# Learned estimates of DFT results for possibly hypothetical materials (not first-principles results)

FeGe4LaNi8 (#42)
functional: ML-DFT (r2SCAN)
cohesive energy with spin-orbit coupling: 4.7 eV/atom

ordered Li0.5Rb0.5Au2P (#2)
functional: ML-r²SCAN+rVV10
distance to the next conduction band: 0.4 eV

Bi2OSe5Zn3 (#8), vacant O site, Δμ at the growth limit of lowest defect ΔH_f
functional: ML-r²SCAN+rVV10 with HSE06 band edges
remark: further charges may be stable
formation energy with Fermi level at valence band top (charge +2): -0.4 eV

BeS (F-43m)
functional: ML-DFT (r2SCAN)
electron Frohlich coupling: 0.5